Estimated by a model fitted to DFT

compound  case  functional  remark  E(-2/-3) − E_VBM [eV]
monoclinic HfO2  C_i interstitial beside Nb at a Hf site  surrogate HSE06  shallow levels aren't counted  5.04